# Surrogate-model predictions for possibly hypothetical materials

When HfSc3N (#221) is calculated with ML-DFT-r2SCAN, the compression modulus is 105 GPa.
When Mg8TiLu15O32 (C2/m) is calculated with ML-r2SCAN+U, the compression modulus is 152 GPa.
When Pd4Ni3 (#71) is calculated with ML-DFT-r2SCAN, the compression modulus is 186 GPa.
We ran ML-DFT-r2SCAN on Ni3Mo2N4 (#2) and found that its compression modulus is 254 GPa.
When SrBeI4 (#72) is calculated with ML-r2SCAN+rVV10, the compression modulus is 17.7 GPa.
When BaCaGa2Si2 (#194) is calculated with ML-DFT-r2SCAN, the compression modulus is 57 GPa.
When Np2US5 (Pnma) is calculated with ML-DFT-r2SCAN, the compression modulus is 75 GPa.
When HfSiSN2 (R-3m) is calculated with ML-r2SCAN+rVV10, the compression modulus is 77 GPa.
When DyTaN2 (#194) is calculated with ML-DFT-r2SCAN, the compression modulus is 263 GPa.
We ran ML-r2SCAN+D4 on CdAl4As4S (R3m) and found that its compression modulus is 73 GPa.
We ran ML-r2SCAN+rVV10 on CdGa2Si15Ge6Se17 (P-1) and found that its compression modulus is 32.8 GPa.
We ran ML-r2SCAN+U on Zn9Cr6Mo4O35 (I212121) and found that its compression modulus is 142 GPa.
When ZnAsP (P-1) is calculated with ML-r2SCAN+rVV10, the compression modulus is 63 GPa.
When Ir2SnB (Pmmn) is calculated with ML-DFT-r2SCAN, the compression modulus is 213 GPa.
We ran ML-DFT-r2SCAN on Be3Ag6At2Br14 (Pca21) and found that its compression modulus is 17.3 GPa.
We ran ML-DFT-r2SCAN on La3Ni2Pt7 (Pc) and found that its compression modulus is 152 GPa.